Values estimated by a neural network for real and hypothetical materials (not first-principles results)

Compound; Space group; Theory; Fermi-surface rms average of v_F [×10⁵ m/s]
Au6PtIn; P-31c; ML-r2SCAN meta-GGA; 9.4